## ZnS [F-43m], B on S's site
ML-r²SCAN with HSE06 band edges results
remark: further charges may be stable
trap level Et − Ev (+/0): 0.83 eV

## WMo₃Re₄ [Pm, No. 6], neutral W vacancy, W-rich
ML-r2SCAN meta-GGA results
defect formation energy: 2.60 eV

## Li3HSeSO8 [I-4m2]
ML-HSE06 hybrid DFT results
ε∞: 2.32

## Y₅Zr₃Cr₂Sb₁₀ [Amm2, No. 38]
ML-r²SCAN+rVV10 results
Drude plasma frequency: 2.61 eV

## CuPdF₄ [Pc, No. 7]
ML-r2SCAN meta-GGA results
me*: 5.9 m_e

## KVO₂(OH)₂ [C2, No. 5]
ML-GW (G₀W₀@r²SCAN) results
predicted band-gap energy: 6.63 eV

## Ga₃AlO₆ [P-1, No. 2], F atom occupying an O lattice site
ML-r²SCAN with HSE06 band edges results
remark: further charges may be stable
trap level Et − Ev (0/-): 4.52 eV

## CuBr₂·4H₂O [P2₁/c, No. 14]
ML-r²SCAN+U results
modulus of elasticity in shear: 8.8 GPa